This document contains no calculations or measurements, only machine-learned estimates of what each named method would give. Some random noise has been added.

For the As_Si substitutional defect at the interface that Si(110) forms with Ti3Pd5 (relaxed from COD 1522190) (remark: an idealized interface), the dopant segregation energy at the ML-predicted r2SCAN level of theory is -1.0 eV.
For the defect binding energy (pair and separate parts all uncharged, positive means bound) of the nearest-neighbour configuration of a vacancy left by a missing As atom and N on the As sublattice in In0.5Ga0.5As, with In and Ga in alternate (001) planes (the real alloy is mostly random), ML-predicted HSE06 yields 0.9 eV.
The ML-predicted r2SCAN result for the relaxed adhesion energy (work per area to split the interface, minimized over which surface keeps the impurity) of Ag(001) deposited over N at a dose of 4.3e14 cm^-2 on WSi2(001) (molybdenum disilicide structure) (remark: not checked against measurements) is about 1.2 J/m2.
The predicted association energy (energy released on pairing, with all species neutral) for a complex of the Be_Ga substitutional defect and interstitial Cl at nearest-neighbour separation in zinc-blende GaSb, using ML-predicted HSE06, is 0.98 eV.
